compound; functional; work per unit area to rigidly separate the interface [J/m^2]
monolayer PtS2 on NbS2; ML-r2SCAN+rVV10; 0.29
monolayer MoSSe (S side down) on PdBi2; ML-r2SCAN+rVV10; 0.40
single-layer bismuth oxychloride/titanium nitride (100) interface; ML-r2SCAN+rVV10; 0.55
monolayer GaS on Cu(111); ML-r2SCAN+rVV10; 0.61